Surrogate-model predictions

[estimated HSE06 hybrid DFT] zinc-blende gallium monophosphide, As_Ga–Be_Ga pair: pair binding energy ((As_Ga-Be_Ga)[+1] formed from As_Ga[+2] + Be_Ga[−1], energy released on pairing) = 0.68 eV
[ML-HSE06 hybrid DFT] θ-Al2O3 [C2/m], Fe on Al's site next to interstitial F: pair binding energy (Fermi level at the conduction band minimum, energy released on pairing) = -0.23 eV
[ML-predicted HSE06 hybrid DFT] zinc-blende ZnS [F-43m, cubic], Hf_i migration, charge state +4: migration barrier = 1.75 eV
[ML-estimated HSE06 hybrid DFT] zinc-blende ZnSe [F-43m], Si on Zn's site next to interstitial Fe: pair binding energy ((Si_Zn-Fe_i)[+2] formed from Si_Zn[+2] + Fe_i[0], energy released on pairing) = 0.18 eV
[estimated r2SCAN meta-GGA] 4H-carborundum [P63mc, hexagonal], silicon-vacancy-assisted migration of silicon-site iodine, charge state +1: migration barrier = 5.9 eV
[ML-estimated HSE06 hybrid DFT] zinc-blende cadmium(II) telluride [F-43m, cubic], I_Te–Zr_Cd pair (remark: shallow levels aren't counted): (+1/+3) level relative to the valence band maximum = 0.92 eV
[ML-estimated HSE06 hybrid DFT] ferroelectric orthorhombic hafnium(IV) oxide, Te_O–O_i pair (remark: shallow levels aren't counted): (−2/0) level relative to the valence band maximum = 2.78 eV
[ML-predicted HSE06 hybrid DFT] rutile SnO2 [P42/mnm], Nb on Sn's site next to Sc on Sn's site: pair binding energy (neutral pair from neutral constituents, energy released on pairing) = 2.83 eV